C<sub>6</sub>H<sub>10</sub>Cl<sub>2</sub>N<sub>2</sub>O (space group P-1) | ML-r2SCAN+rVV10 | predicted V(dE_g/dV) 0.72 eV